Machine-learning estimates for known or invented materials (not first-principles results)

Cu2HgSnSe2O2 (No. 42) by ML-r²SCAN => bulk modulus 62 GPa